Properties predicted by machine learning for known or invented materials.

Calculations on monoclinic CuAu$_2$Sn$_4$ (space group #12) with ML-r²SCAN yield an ε$_2$ at 0.5 eV excluding the intraband (Drude) term of 100.
Calculations on Sc12Co6Pd (space group Im-3) with ML-r²SCAN yield an ε$_2$ at 0.5 eV excluding the intraband (Drude) term of 59.
Calculations on cubic Zr$_3$ZnN (space group #221) with ML-r²SCAN yield an ε$_2$ at 0.5 eV excluding the intraband (Drude) term of 17.
Calculations on tetragonal SnCr$_2$Al (space group #131) with ML-r²SCAN yield an ε$_2$ at 0.5 eV excluding the intraband (Drude) term of 37.
With ML-r²SCAN, we obtain for tetragonal Ca$_5$Cu$_2$Al (space group #140) an ε$_2$ at 0.5 eV excluding the intraband (Drude) term of 75.
Calculations on cubic CaHfPdIn (space group #216) with ML-r²SCAN yield an ε$_2$ at 0.5 eV excluding the intraband (Drude) term of 53.
With ML-r²SCAN, we obtain for tetragonal Ba$_2$Al$_3$CuSn$_4$ (space group #115) an ε$_2$ at 0.5 eV excluding the intraband (Drude) term of 33.
Calculations on trigonal ScCr$_3$Sn$_2$C$_2$ (space group #156) with ML-r²SCAN yield an ε$_2$ at 0.5 eV excluding the intraband (Drude) term of 48.
Calculations on NiRu3P4 (space group Pm) with ML-r²SCAN yield an ε$_2$ at 0.5 eV excluding the intraband (Drude) term of 29.
With ML-r²SCAN, we obtain for Ca5Au6Zn (space group Immm) an ε$_2$ at 0.5 eV excluding the intraband (Drude) term of 95.
Calculations on hexagonal SrIr$_3$Si$_2$ (space group #191) with ML-r²SCAN yield an ε$_2$ at 0.5 eV excluding the intraband (Drude) term of 34.
Calculations on monoclinic Nb$_2$Te$_3$ (space group #12) with ML-r²SCAN+rVV10 yield an ε$_2$ at 0.5 eV excluding the intraband (Drude) term of 27.